Formula, Method, Remark, Electron barrier [eV]
ML Sb2Te3/1T-TaSe2 interface, ML-r²SCAN+rVV10 with HSE06 band edges, this method failed a lab check, 0.39
ML WS2/Ni(100) interface, ML-r²SCAN+rVV10 with HSE06 band edges, this method failed a lab check, 0.86
monolayer PtS2 on Pd(100), ML-r²SCAN+rVV10 with HSE06 band edges, this method failed a lab check, 1.23
ML WSi2N4/Ga(010) interface, ML-r²SCAN+rVV10 with HSE06 band edges, this method failed a lab check, 1.43